amorphous Sb34As31Sn24Zn11 oxide was studied in ML-r2SCAN+rVV10 (remark: a learned potential made the glass), where its ΔE_form equals -1.58 eV/atom.

The (11-20) surface of Al4NiMoC4 (space group R3m) was studied in an ML model of the study of adsorption in HSE06 (starting from r2SCAN's structures), where its HSE06 ΔE_ads(Cl) equals -1.96 eV.

Zr3TeO8 (space group Pca21) was studied in ML-HSE, where its estimated E_gap equals 3.95 eV.

In–Ga–Mg–Zn–O glass (23.4 at.% In, 9.6 at.% Ga, 6.7 at.% Mg, 2.1 at.% Zn and 58.2 at.% O) was studied in ML-r²SCAN (remark: a learned potential made the glass), where its static dielectric constant equals 14.2.

Within ML-r²SCAN, an Ir₃Zr/hafnium silicate gate stack (remark: a learned potential made the glass; this method failed a lab check) is found to have an effective metal work function of 4.49 eV.

Sc5As4S (space group I4/m) was studied in ML-r²SCAN, where its formation energy from the elements equals -1.73 eV/atom.

Within ML-r2SCAN+rVV10, amorphous Ta93Fe7 oxide (remark: a learned potential made the glass) is found to have a ΔE_form of -2.99 eV/atom.

Within ML-vdW-DF3-opt2, Ti₂Si₂AsSe (space group P4/nmm, tetragonal) is found to have a formation energy from the elements of -0.82 eV/atom.